Estimates for ideal, clean interfaces

Ca(111) on Ni₂Si(210)
functional: ML-estimated r2SCAN+rVV10
remark: this method has passed no lab check, and failed one on pairs that react
work of interfacial separation per unit area: 2.41 J/m²

Be(0001) on SrMoO4(001) (scheelite structure)
functional: ML-estimated r2SCAN+rVV10
remark: this method failed a lab check: a work of adhesion's change between two substrates
work of interfacial separation per unit area: 0.46 J/m²

P2/c ZnWO₄(010) on a Pmmn CrSBr(001) substrate
functional: ML-estimated r2SCAN+rVV10
interface separation energy: 0.24 J/m²

Pm3̄m ScPd₃(111) on a C2/m TaTe₂(201̄) substrate
functional: ML-estimated r2SCAN+rVV10
interface separation energy: 1.54 J/m²